Estimates, from a fitted model

Columns: ML-estimated total thermal conductivity [W/(m K)]; ML-estimated highest zone-center phonon frequency [meV]; ML-estimated Debye temperature [K]; ML-estimated formation enthalpy [eV atom⁻¹]
Bi$_4$HgCu$_2$Sr$_3$O$_{12}$ is 1.25 83.1 260 -1.7
ScMgI$_5$ is 0.82 36.0 136 -1.3
BiSb is 10.5 14.5 154 -0.03
Nb$_2$MnS$_6$ is 5.7 50.2 277 -1.1
F$\bar{4}$3m GaAs$_{0.28}$P$_{0.72}$ is 27.5 46.0 407 -0.48
Al$_2$TeO$_5$ is 3.95 114 489 -2.6
ZnNdCs$_5$Cl$_{10}$ is 0.418 34.8 153 -2.3
Pt$_2$NiRb$_3$ is 4.06 40.5 120 -0.08
NaY0.11Lu0.89F4 is 3.24 57.9 347 -4.0
Ge$_{0.95}$Sn$_{0.05}$P$_3$ is 13.2 54.4 360 -0.05
Ho$_{0.9}$Yb$_{0.1}$P is 3.39 37.0 333 -1.7
Be$_6$Y$_4$Ge$_3$O$_{18}$ is 5.7 119 641 -3.1
Cs5PdI9 is 0.51 20.1 92.3 -1.3
Ag$_3$TaZr$_{3.44}$Se$_{0.56}$ is 7.3 30.2 250 -0.31
Mg$_{0.94}$Hg$_{0.06}$Se is 2.21 32.8 324 -1.4
NaGaSe2 is 1.62 32.5 207 -1.0
CeCsO$_2$ is 1.69 49.8 262 -3.0
SrH$_4$SO$_6$ is 1.04 358 344 -1.7
CoY$_6$Se$_2$ is 1.47 24.2 253 -1.0
Eu$_6$O$_{19}$Si$_6$Zn is 3.41 115 424 -3.3
Ca4GdB3O9.5I0.5 is 1.83 161 449 -3.2
Ba$_2$P is 3.18 24.5 159 -0.9
Co$_2$O$_3$ is 17.2 83.6 619 -1.3
AgGaSeO is 1.10 77.9 213 -1.0